Estimated by a model fitted to DFT

We ran ML-r²SCAN+rVV10 on BiOBr(001)/RbTmS2(10-11) and found that its work of separation is 0.24 J/m^2.

We ran ML-r²SCAN+rVV10 on CuAl2(101)/Pd(111) and found that its work of separation is 4.3 J/m^2.

When CuAu(101)/TlSbTe2(11-20) is calculated with ML-r²SCAN+rVV10 (remark: this method failed a lab check: work of separation), the work of separation is 1.03 J/m^2.

When Pm-3m TmTl(111) on Pmc21 AlInN2(100) [wurtzite (11-20)] is calculated with ML-r²SCAN+rVV10 (remark: this method failed a lab check: work of separation), the work of separation is 2.46 J/m^2.

We ran ML-r²SCAN+rVV10 on a Pt(001) coating on NbN(001) (remark: this method has passed no lab check, and failed one on pairs that react) and found that its work of separation is 3.69 J/m^2.

When Pd3Sn(100)/YCu5(10-10) is calculated with ML-r²SCAN+rVV10, the work of separation is 3.77 J/m^2.

We ran ML-r²SCAN+rVV10 on Gd2BiO2(103)/GeSe(100) (remark: this method failed a lab check: work of separation) and found that its work of separation is 0.7 J/m^2.

We ran ML-r²SCAN+rVV10 on Pd3Te2(010)/cubic C(100) (remark: this method failed a lab check: work of separation) and found that its work of separation is 2.96 J/m^2.

We ran ML-r²SCAN+rVV10 on IrO2(100)/Lu2WO6(101) (remark: this method failed a lab check: work of separation) and found that its work of separation is 2.51 J/m^2.

When P-3m1 Co2AlSi2(0001) on C2/c NdNbO4(22-1) is calculated with ML-r²SCAN+rVV10 (remark: this method failed a lab check: work of separation), the work of separation is 1.44 J/m^2.

We ran ML-r²SCAN+rVV10 on Pd3Sn(110)/YbSi2(10-11) and found that its work of separation is 3.11 J/m^2.

We ran ML-r²SCAN+rVV10 on Pm-3m LaPb3(100) on I-42d SiO2(100) (remark: this method failed a lab check: work of separation) and found that its work of separation is 1.95 J/m^2.

We ran ML-r²SCAN+rVV10 on a Cd(0001) coating on B-terminated W2B(001) (remark: this method has passed no lab check, and failed one on pairs that react) and found that its work of separation is 1.73 J/m^2.

We ran ML-r²SCAN+rVV10 on an Au(111) coating on Si-terminated CoSi(111) (remark: this method has passed no lab check, and failed one on pairs that react) and found that its work of separation is 2.74 J/m^2.

We ran ML-r²SCAN+rVV10 on ScS(100)/RuAl(110) and found that its work of separation is 2.37 J/m^2.

We ran ML-r²SCAN+rVV10 on Bi2SiO5(110)/CaZnF4(001) and found that its work of separation is 0.62 J/m^2.